FeKO2 [No. 194]
functional: ML-r2SCAN+U and HSE06
high-frequency dielectric constant ε_∞: 4.14

BeZnSiO4 [No. 148]
functional: ML-hybrid DFT (HSE06)
high-frequency dielectric constant ε_∞: 2.78

SnAg2RaTe4 [No. 40]
functional: ML-DFT (r2SCAN)
high-frequency dielectric constant ε_∞ (r2SCAN): 8.8

Li6LaAs3 [R3m]
functional: ML-DFT (r2SCAN)
high-frequency dielectric constant ε_∞ (r2SCAN): 9.0

W2TiLi2O7 [No. 14]
functional: ML-hybrid DFT (HSE06)
high-frequency dielectric constant ε_∞: 6.69

C24H23NO5S [No. 1]
functional: ML-hybrid DFT (HSE06)
high-frequency dielectric constant ε_∞: 2.76

MnBTaO6 [No. 102]
functional: ML-PBEsol+U
high-frequency dielectric constant ε_∞: 7.38

ErVO4 [C2/m]
functional: ML-HSE06, on the structure from r2SCAN+U
ion-clamped dielectric constant from the HSE06 hybrid functional: 3.70

Na3PbCl7 [Cm]
functional: ML-DFT (r2SCAN)
high-frequency dielectric constant ε_∞ (r2SCAN): 2.91

GdSiS3 [No. 148]
functional: ML-DFT (r2SCAN)
high-frequency dielectric constant ε_∞ (r2SCAN): 5.82

Ba2BiIrO6 [P-1]
functional: ML-DFT (r2SCAN)
high-frequency dielectric constant ε_∞: 9.6

Se3SiO5 [No. 4]
functional: ML-DFT (r2SCAN)
high-frequency dielectric constant ε_∞ (r2SCAN): 3.72

CaFe4C2S6O4 [I222]
functional: ML-hybrid DFT (HSE06)
high-frequency dielectric constant ε_∞: 4.88

Mn2GeTe2F2 [No. 2]
functional: ML-r2SCAN and HSE06
high-frequency dielectric constant ε_∞: 9.5

ScBiTe3 [No. 160]
functional: ML-hybrid DFT (HSE06)
high-frequency dielectric constant ε_∞: 14.2

Cu2ScSiS4 [No. 152]
functional: ML-DFT (r2SCAN)
high-frequency dielectric constant ε_∞ (r2SCAN): 8.4

BiFeF6 [R-3]
functional: ML-hybrid DFT (HSE06)
high-frequency dielectric constant ε_∞: 2.70

GaLaO3 [No. 15]
functional: ML-DFT (r2SCAN)
high-frequency dielectric constant ε_∞: 3.71

MnCO2F6 [P63cm]
functional: ML-r2SCAN+rVV10 and HSE06
high-frequency dielectric constant ε_∞: 2.40

Mg2CuF6 [No. 64]
functional: ML-DFT (r2SCAN)
high-frequency dielectric constant ε_∞: 2.24

MoPa6La2N14 [No. 160]
functional: ML-r2SCANh
high-frequency dielectric constant ε_∞: 9.1

CaGeAs2O8 [No. 12]
functional: ML-DFT (r2SCAN)
high-frequency dielectric constant ε_∞: 3.22

Li2ZnGeSe4 [I-4]
functional: ML-hybrid DFT (HSE06)
high-frequency dielectric constant ε_∞: 5.26

Al4C2SeS [Pc]
functional: ML-HSE06+D3
high-frequency dielectric constant ε_∞: 6.00